Machine-learning estimates, not calculations

Task: estimate the estimated HSE result for a defect pair of Si-site Ga and Co at an interstitial site (Ga_Si–Co_i) in 4H-silicon carbide.
Answer: E_bind for (Ga_Si-Co_i)^- from Ga_Si^- + Co_i^0 (isolated defects minus complex) 0.25 eV

Q: What does estimated HSE give for a defect pair of Zr-site Ca and vanadium at an interstitial site in monoclinic zirconia in No. 14?
A: The E_bind for (Ca_Zr-vanadium_i)^- from Ca_Zr^2- + vanadium_i^+ (isolated defects minus complex) is 0.81 eV.

Q: What does ML-estimated HSE give for C on In's site next to La on In's site in zinc-blende InP in F-43m?
A: The E_bind for neutral defects (isolated defects minus complex) is 0.48 eV.

Q: What does ML-HSE give for a defect pair of F at an interstitial site and Mn at an interstitial site (F_i–Mn_i) in monoclinic hafnium oxide in No. 14?
A: The E_bind for (F_i-Mn_i)^4+ from F_i^0 + Mn_i^4+ (isolated defects minus complex) is 0.79 eV.

Q: What does ML-HSE give for Be on Ga's site next to interstitial H in InGaZnO4 in P2/m (an ordered alloy)?
A: The E_bind for EF at midgap (isolated defects minus complex) is 0.96 eV.

Task: estimate the surrogate HSE result for Sb on Ga's site next to Se on As's site in zinc-blende GaAs in F-43m.
Answer: E_bind for (Sb_Ga-Se_As)^+ from Sb_Ga^2+ + Se_As^+ + 2 e⁻ (isolated defects minus complex) 0.12 eV

Task: estimate the ML-predicted HSE result for La on Ga's site next to interstitial Li in β-Ga2O3 in C2/m.
Answer: E_bind for neutral defects (isolated defects minus complex) 0.14 eV

Task: estimate the ML-HSE result for a defect pair of Cu at an interstitial site and O at an interstitial site (Cu_i–O_i) in diamond cubic silicon.
Answer: E_bind for neutral defects (isolated defects minus complex) 0.24 eV

Q: What does ML-HSE give for a defect pair of O-site S and Cu-site W (S_O–W_Cu) in cuprous oxide in No. 224?
A: The E_bind for (S_O-W_Cu)^+ from S_O^0 + W_Cu^+ (isolated defects minus complex) is 0.05 eV.

Q: What does surrogate HSE give for a defect pair of Ga-site Ba and Ga-site Fe (Ba_Ga–Fe_Ga) in alpha-gallium nitride?
A: The E_bind for (Ba_Ga-Fe_Ga)^0 from Ba_Ga^0 + Fe_Ga^0 (isolated defects minus complex) is 0.44 eV.

Q: What does estimated HSE give for a defect pair of W-site Ge and Se-site Si (Ge_W–Si_Se) in 2H-tungsten diselenide?
A: The E_bind for neutral defects (isolated defects minus complex) is 0.46 eV.

Q: What does ML-predicted HSE give for a defect pair of Hf-site Ca and Hf-site Ca (Ca_Hf–Ca_Hf) in ordered Hf0.5Zr0.5O2 in No. 7 (modeled as an ordered alloy)?
A: The E_bind for (Ca_Hf-Ca_Hf)^2- from Ca_Hf^2- + Ca_Hf^0 (isolated defects minus complex) is 0.49 eV.

Q: What does ML-estimated HSE give for a defect pair of N-site Br and a N interstitial (Br_N–N_i) in wurtzite aluminum nitride?
A: The E_bind for (Br_N-N_i)^- from Br_N^0 + N_i^- (isolated defects minus complex) is 2.43 eV.

Task: estimate the surrogate HSE result for C on Te's site next to interstitial F in zinc-blende CdTe in F-43m.
Answer: E_bind for (C_Te-F_i)^3- from C_Te^2- + F_i^- (isolated defects minus complex) -0.53 eV

Task: estimate the ML-HSE result for a defect pair of Zn-site Y and O at an interstitial site (Y_Zn–O_i) in sphalerite (zinc sulfide).
Answer: E_bind for EF at the VBM (isolated defects minus complex) 0.32 eV

Task: estimate the ML-estimated HSE result for La on Ge's site next to Li on Ge's site in rutile GeO2 in P42/mnm.
Answer: E_bind for (La_Ge-Li_Ge)^2+ from La_Ge^+ + Li_Ge^+ (isolated defects minus complex) 2.16 eV

Q: What does ML-HSE give for a defect pair of O-site F and O-site Ga (F_O–Ga_O) in wurtzite beryllium oxide in No. 186?
A: The E_bind for (F_O-Ga_O)^4+ from F_O^+ + Ga_O^3+ (isolated defects minus complex) is -1.03 eV.

Q: What does surrogate HSE give for As on Mg's site next to a vacancy of Mg in MgO in Fm-3m?
A: The E_bind for (As_Mg-Va_Mg)^+ from As_Mg^3+ + Va_Mg^2- (isolated defects minus complex) is 2.89 eV.

Task: estimate the ML-predicted HSE result for a defect pair of Zn-site Ag and Zn-site Ca (Ag_Zn–Ca_Zn) in B4 zinc oxide.
Answer: E_bind for EF at the CBM (isolated defects minus complex) 0.03 eV

Q: What does ML-estimated HSE give for a defect pair of Sn-site Mg and Sn-site Ni (Mg_Sn–Ni_Sn) in tetragonal rutile tin dioxide?
A: The E_bind for neutral defects (isolated defects minus complex) is 1.08 eV.

Q: What does ML-estimated HSE give for a defect pair of Mo-site Sn and C at an interstitial site (Sn_Mo–C_i) in 2H-molybdenum disulfide in No. 194?
A: The E_bind for (Sn_Mo-C_i)^0 from Sn_Mo^- + C_i^+ (isolated defects minus complex) is 2.05 eV.

Task: estimate the ML-predicted HSE result for a Zn dopant on a B site neighboring a Fe dopant on a B site in BN in F$\bar{4}$3m.
Answer: E_bind for (Fe_B-Zn_B)^+ from Fe_B^+ + Zn_B^0 (isolated defects minus complex) 1.15 eV

Task: estimate the ML-predicted HSE result for F on Sb's site next to a vacancy of Ga in zinc-blende GaSb in F-43m.
Answer: E_bind for EF at the CBM (isolated defects minus complex) 0.96 eV

Q: What does ML-predicted HSE give for a defect pair of Si-site C and Si-site N (C_Si–N_Si) in zinc blende Si0.5Ge0.5 (modeled as an ordered alloy)?
A: The E_bind for (C_Si-N_Si)^0 from C_Si^0 + N_Si^0 (isolated defects minus complex) is 0.17 eV.

Task: estimate the ML-estimated HSE result for a defect pair of Al-site Fe and Al-site W (Fe_Al–W_Al) in α-alumina.
Answer: E_bind for (Fe_Al-W_Al)^0 from Fe_Al^- + W_Al^+ (isolated defects minus complex) 0.86 eV

Q: What does surrogate HSE give for a defect pair of Si-site Y and C at an interstitial site (Y_Si–C_i) in alpha-quartz silica?
A: The E_bind for (Y_Si-C_i)^0 from Y_Si^- + C_i^+ (isolated defects minus complex) is 1.99 eV.

Q: What does surrogate HSE give for a defect pair of antisite O on the N sublattice and Si-site Y (O_N–Y_Si) in sinoite (disilicon dinitride oxide)?
A: The E_bind for (O_N-Y_Si)^0 from O_N^+ + Y_Si^- (isolated defects minus complex) is 2.2 eV.

Task: estimate the ML-estimated HSE result for a defect pair of C at an interstitial site and O at an interstitial site (C_i–O_i) in diamond-cubic germanium in No. 227.
Answer: E_bind for (C_i-O_i)^0 from C_i^0 + O_i^0 (isolated defects minus complex) 1.26 eV

Q: What does ML-HSE give for a defect pair of In-site B and In-site B (B_In–B_In) in cubic indium oxide?
A: The E_bind for (B_In-B_In)^+ from B_In^0 + B_In^+ (isolated defects minus complex) is 0.61 eV.

Q: What does ML-predicted HSE give for a defect pair of O-site Ga and Hf-site Zn (Ga_O–Zn_Hf) in hafnium silicate in No. 141?
A: The E_bind for EF at the VBM (isolated defects minus complex) is 2.32 eV.

Task: estimate the ML-estimated HSE result for Ge on Ca's site next to a vacancy of F in CaF2 in Fm-3m.
Answer: E_bind for neutral defects (isolated defects minus complex) 1.4 eV

Q: What does ML-HSE give for a defect pair of N-site Se and antisite Si on the N sublattice (Se_N–Si_N) in beta-silicon nitride?
A: The E_bind for (Se_N-Si_N)^2- from Se_N^- + Si_N^- (isolated defects minus complex) is 0.22 eV.